Estimates, from a fitted model

Columns: ML-estimated total thermal conductivity [W/(m K)]; ML-estimated hardness [GPa]; ML-estimated volume per atom V₀ [Å^3]
K14Pb2Se3O14: 0.86 1.31 20
PbSnSe2: 0.95 0.53 28
MgEr2O4: 3.83 8.2 13.2
PdCoTi (No. 216): 16.4 7.1 13.9
O0.72Ti0.28B2: 24.0 23.7 8.0
Tb2Mg2Nb: 12.3 1.58 25
NaAgS: 0.92 0.61 20
CoS2H2: 4.32 2.50 14.0
Ag3NbS3.84Se0.16: 0.82 1.49 25
Co4CeSb9Ge3: 2.18 5.9 21
Cs2GeP2: 1.25 2.05 34
NiO2: 61 10.9 9.8
Co3Al2Si2O10: 4.41 12.1 10.0
CrMoP (No. 62): 9.9 10.6 12.9
InNb4Mn3AsO17: 1.79 6.8 12.2
Cu3NbO3.78Se0.22: 1.36 4.28 12.9